ML estimates.

Calculations on a ZrAl3(001)/cubic ZnS(100) Schottky contact with ML-r2SCAN+rVV10 with HSE06 band edges (remark: this method failed a lab check) yield an n-type Schottky barrier height of 1.7 eV.
Calculations on a cubic TaN(100)/Bi2Te2Se(0001) Schottky contact with ML-r2SCAN+rVV10 with HSE06 band edges (remark: this method failed a lab check) yield an n-type Schottky barrier height of -1.0 eV.